Estimated by a model fitted to DFT

Calculations on bcc V(111) on a rock-salt MgO(100) substrate with ML-estimated r²SCAN+rVV10 (remark: this method failed a lab check: work of separation) yield a work of separation W_sep of 1.62 J/m².
Calculations on Fd-3m LaRh2(110) on Fm-3m SrO(100) with ML-estimated r²SCAN+rVV10 (remark: this method failed a lab check: work of separation) yield a work of separation W_sep of 1.47 J/m².